| compound | space group | case | theory | remark | result |
|---|---|---|---|---|---|
| SrMn2S4 | Fdd2 | - | ML-r2SCAN meta-GGA | - | high-frequency dielectric constant ε∞ (r2SCAN) 7.93 |
| gallium antimonide/Cd0.1875Mg0.8125Se interface, pseudomorphic on GaSb(110) | - | - | ML-HSE06 + spin-orbit coupling | this method failed a lab check | conduction band offset (Cd0.1875Mg0.8125Se relative to GaSb) -0.05 eV |
| Al2Fe2TbB | P4/mmm | - | ML-DFT (PBEsol) | - | bulk resistivity at room temperature 39.2 uOhm cm |
| In0.3125Ga0.6875As/Zn0.375Mg0.625Se interface, pseudomorphic on InP(110) | - | - | ML-HSE06 + spin-orbit coupling | this method failed a lab check | valence band offset (In0.3125Ga0.6875As relative to Zn0.375Mg0.625Se) 1.55 eV |
| ordered CdSn0.5Si0.5Sb2 | I-42m | - | ML-HSE06 hybrid DFT | - | enthalpy of formation 0.01 eV atom⁻¹ |
| Li2AgSbS4 | I-42m | C on Sb's site | ML-HSE06 hybrid DFT | further charges may be stable | (+/0) CTL above the VBM 0.44 eV |
| Al | Fm-3m | isolated Cr solute atom | ML-r2SCAN meta-GGA | - | solution energy relative to the elemental solute -0.38 eV |
| interface between crystalline TiWC2 and zirconia | - | - | ML-r2SCAN meta-GGA | a learned potential made the glass; this method failed a lab check | gate electrode EWF 4.11 eV |
| CuPuO4 | P21/c | - | ML-r2SCAN meta-GGA | - | me* 2.43 m_e |
| Na(110) on NaTaO3(120) (orthorhombic perovskite structure) | - | - | ML-r²SCAN+rVV10 with HSE06 band edges | - | electron Schottky barrier -0.39 eV |
| AgZn2AlTeS3 | Pmn21 | Ag and Zn on each other's sites, charge: 0 | ML-r²SCAN+rVV10 | - | energy required to interchange two atoms on nearby lattice sites 0.31 eV |
| interface between crystalline Nb3Cu and alumina | - | - | ML-r2SCAN meta-GGA | a learned potential made the glass | unrelaxed W_sep 2.88 J/m² |